A fitted model's guesses for possibly hypothetical materials.

ML-r²SCAN run on Ga2MgO6Ti (R3, No. 146) finished: shear modulus = 91 GPa
ML-r²SCAN+rVV10 run on Fe2O6SnTa2 (C2/m, No. 12) finished: shear modulus = 43.6 GPa